Within ML-r²SCAN with HSE06 band edges, the PdSn/6H-SiC (0001) interface (remark: this method failed a lab check) is found to have an electron barrier height of 1.29 eV.
Within ML-r2SCAN, BaCoGa2 (space group Cmcm) is found to have a ΔE<sub>f</sub> of -0.28 eV/atom.
the NbPt<sub>2</sub>/ZnO (000-1) interface was studied in ML-r²SCAN with HSE06 band edges (remark: this method failed a lab check), where its electron barrier height equals 0.41 eV.
intermetallic La<sub>5</sub>ZnAl<sub>4</sub> (space group I4/mmm) was studied in ML-r2SCAN, where its ħω_p equals 2.92 eV.
Cl on O's site in WO3 (space group Ama2) was studied in ML-r²SCAN+rVV10 with HSE06 band edges (remark: further charges may be stable), where its ε(+1/0) − E<sub>v</sub> equals 2.84 eV.
Within ML-HSE06 + spin-orbit coupling, MgTe/Cd0.5625Mg0.4375Te on CdTe(001) (remark: this method failed a lab check) is found to have a conduction-band offset (Cd<sub>0.5625</sub>Mg<sub>0.4375</sub>Te minus MgTe) of -0.62 eV.
non-crystalline Al–Si–Zr–O–N (23.7 at.% Al, 12.8 at.% Si, 2.3 at.% Zr, 52 at.% O and 9.2 at.% N) was studied in ML-r²SCAN with HSE06's shift (remark: a learned potential made the glass; this method failed a lab check), where its estimated Tauc bandgap E<sub>g</sub> equals 5.00 eV.
a-Al<sub>2</sub>O<sub>3</sub> with a Zr<sub>3</sub>Y metal gate, interfacial oxygen 2 nm⁻² was studied in ML-r2SCAN (remark: a learned potential made the glass; this method failed a lab check), where its eWF equals 3.49 eV.
C<sub>11</sub>H<sub>20</sub>Cl<sub>3</sub>NO<sub>3</sub> (space group P1) was studied in ML-r²SCAN+rVV10 (remark: without LO-TO splitting), where its highest Γ-point phonon frequency equals 3250 cm⁻¹.
Within ML-r2SCAN, Fe3Be2Si3 (space group P4/mmm) is found to have a ΔE<sub>f</sub> of -0.21 eV/atom.
Within ML-r²SCAN+rVV10, Ga<sub>2</sub>Se<sub>3</sub> (010)/HfS<sub>2</sub> (0001) (remark: this method failed a lab check) is found to have a work of separation (WoS) of 0.23 J/m^2.
the (111) L12 Pd<sub>3</sub>Cu surface was studied in ML-r2SCAN, where its oxygen adsorption energy calculated with the r²SCAN functional equals 1.02 eV.
A (0001) slab of titanium manganese vanadium telluride TiMn<sub>6</sub>VTe<sub>16</sub> (space group R-3m) was studied in ML-r²SCAN+rVV10, where its E<sub>vac</sub> − E<sub>F</sub> equals 5.07 eV.
Within ML-r²SCAN with hybrid band edges, the interface between a-Y<sub>2</sub>Ge<sub>2</sub>O<sub>7</sub> and Ge (remark: a learned potential made the glass; this method failed a lab check) is found to have a conduction-edge offset (Y<sub>2</sub>Ge<sub>2</sub>O<sub>7</sub> minus Ge) of 1.93 eV.
HfSi<sub>2</sub>N<sub>3</sub> (space group Pnma) was studied in ML-r2SCAN, where its shear modulus equals 115 GPa.
Within ML-r2SCAN, the (010) Ba<sub>4</sub>Mn<sub>2</sub>PdWO<sub>11</sub>Cl surface (space group Cm) is found to have a surface energy γ of 0.83 J/m^2.